Immm Rb2PtS2(001) on P42/mnm SnO2(110), fit 2; ML-r2SCAN+rVV10 with HSE06 band edges; valence band offset of the film with respect to the substrate: 2.96 eV
P6222 CrSi2(10-10) on P-4m2 Ga2AsP(100) [zincblende (110)]; ML-r2SCAN+rVV10 with HSE06 band edges; valence band offset of the film with respect to the substrate: 0.32 eV